Estimates for ideal, clean interfaces

sodium (110) on a V3Sb (100) substrate was studied in ML-estimated r2SCAN+rVV10, where its work of interfacial separation equals 1.18 J/m2.
hafnium disilicide (010) on a cubic boron nitride (111)A substrate was studied in ML-estimated r2SCAN+rVV10 (remark: this method failed a lab check: work of separation), where its work of interfacial separation equals 3.11 J/m2.
Within ML-estimated r2SCAN+rVV10, silicon ditelluride (0001) on a LaCd (111) substrate is found to have a work of interfacial separation of 1.96 J/m2.
Within ML-estimated r2SCAN+rVV10, Pm-3m PrMg(100) on Pnma TiB(210) is found to have a work of interfacial separation of 2.46 J/m2.
Within ML-estimated r2SCAN+rVV10, lanthanum monosulfide (100) on a calcium magnesium nitride (0001) substrate (remark: this method failed a lab check: work of separation) is found to have a work of interfacial separation of 0.86 J/m2.
Ti3InN (111) on an indium monosulfide (101) substrate was studied in ML-estimated r2SCAN+rVV10 (remark: this method failed a lab check: work of separation), where its work of interfacial separation equals 2.71 J/m2.
Within ML-estimated r2SCAN+rVV10, P4/mmm MnPd(101) on Cmcm SrSn(001) is found to have a work of interfacial separation of 1.85 J/m2.
Fm-3m Co2MnSi(110) on Cmcm YGe3(010) was studied in ML-estimated r2SCAN+rVV10, where its work of interfacial separation equals 3.35 J/m2.
magnesium (0001) on a silicon carbide (111)A [F-43m] substrate was studied in ML-estimated r2SCAN+rVV10 (remark: this method failed a lab check: work of separation), where its work of interfacial separation equals 2.82 J/m2.
Within ML-estimated r2SCAN+rVV10, Fd-3m HfMo2(110) on Pmmn Cu3Al(100) is found to have a work of interfacial separation of 3.76 J/m2.
Nb3Pt (111) on an InSiTe3 (0001) substrate was studied in ML-estimated r2SCAN+rVV10 (remark: this method failed a lab check: work of separation), where its work of interfacial separation equals 2.7 J/m2.
Within ML-estimated r2SCAN+rVV10, AlB2-type yttrium disilicide (10-10) on a cobalt(II,III) oxide (100) substrate (remark: this method failed a lab check: work of separation) is found to have a work of interfacial separation of 3.9 J/m2.
Within ML-estimated r2SCAN+rVV10, hafnium (10-11) on a silver cobalt oxide (0001) substrate (remark: this method failed a lab check: work of separation) is found to have a work of interfacial separation of 2.94 J/m2.
vanadium (100) on a LuRh2 (111) substrate was studied in ML-estimated r2SCAN+rVV10, where its work of interfacial separation equals 5.12 J/m2.
dihafnium silicide (001) on a cubic niobium nitride (100) substrate was studied in ML-estimated r2SCAN+rVV10, where its work of interfacial separation equals 3.17 J/m2.
MnIr (101) on a ditantalum nitride (11-2-1) substrate was studied in ML-estimated r2SCAN+rVV10, where its work of interfacial separation equals 4.24 J/m2.
thorium oxysulfide (001) on a neodymium diselenide (100) substrate was studied in ML-estimated r2SCAN+rVV10, where its work of interfacial separation equals 0.41 J/m2.
Sb2Te (0001) on an aluminum (100) substrate was studied in ML-estimated r2SCAN+rVV10, where its work of interfacial separation equals 0.7 J/m2.
YNi2 (100) on a vanadium nitride (100) substrate was studied in ML-estimated r2SCAN+rVV10, where its work of interfacial separation equals 2.46 J/m2.
Pnma BaCu2S2(101) on Fd-3m Ge(111) was studied in ML-estimated r2SCAN+rVV10, where its work of interfacial separation equals 1.48 J/m2.
P213 CoSi(111) on 6H SiC(0001)B was studied in ML-estimated r2SCAN+rVV10 (remark: this method failed a lab check: work of separation), where its work of interfacial separation equals 4.05 J/m2.
RbSmO2 (0001) on a trigonal lanthanum oxide (01-11) substrate was studied in ML-estimated r2SCAN+rVV10, where its work of interfacial separation equals 0.2 J/m2.
Within ML-estimated r2SCAN+rVV10, sodium iodide (110) on a tetragonal hafnium oxide (100) substrate is found to have a work of interfacial separation of 0.69 J/m2.
Within ML-estimated r2SCAN+rVV10, Pm-3m TiIr3(110) on Im-3m V(110) is found to have a work of interfacial separation of 6.13 J/m2.
Ni2In3 (01-11) on an yttrium dihydride (111) substrate was studied in ML-estimated r2SCAN+rVV10, where its work of interfacial separation equals 1.51 J/m2.
calcium (001) on B-ended magnesium diboride (10−14) was studied in ML-estimated r2SCAN+rVV10 (remark: this method has passed no lab check, and failed one on pairs that react), where its work of separation (WoS) equals 1.92 J/m2.
Within ML-estimated r2SCAN+rVV10, titanium monosilicide (110) on a niobium diantimonide (20-1) substrate is found to have a work of interfacial separation of 1.73 J/m2.
platinum (100) on an AlB2-type yttrium disilicide (10-10) substrate was studied in ML-estimated r2SCAN+rVV10, where its work of interfacial separation equals 5.6 J/m2.
YMg (100) on a CaAg (001) substrate was studied in ML-estimated r2SCAN+rVV10, where its work of interfacial separation equals 1.68 J/m2.
Within ML-estimated r2SCAN+rVV10, zirconium disilicide (010) on a ferroelectric orthorhombic zirconia (100) substrate (remark: this method failed a lab check: work of separation) is found to have a work of interfacial separation of 2.47 J/m2.
Within ML-estimated r2SCAN+rVV10, thallium (10-11) on a strontium sulfide (100) substrate (remark: this method failed a lab check: work of separation) is found to have a work of interfacial separation of 0.49 J/m2.
Within ML-estimated r2SCAN+rVV10, TiN(001) on SrVO3(110) (cubic perovskite structure) (remark: this method has passed no lab check, and failed one on pairs that react) is found to have a work of separation (WoS) of 1.32 J/m2.